Estimated by a model fitted to DFT

Task: estimate the ML-r²SCAN+rVV10 result for I-42d CuBS2 (101) on top of Fm-3m SnTe (100).
Answer: work of separation 0.76 J/m²